Properties predicted by machine learning for real and hypothetical materials:

According to ML-HSE, NbFrOBr4 [#5] has an estimated E_gap of 2.8 eV.
At the ML-HSE level, AuBa2Se [#59] shows an estimated E_gap of 0.0 eV.
At the ML-HSE level, UBaK2Te4 [#10] shows an estimated E_gap of 1.7 eV.
According to ML-HSE, Tb2ZrN3Br [#65] (remark: 4f levels left out) has an estimated E_gap of 1.9 eV.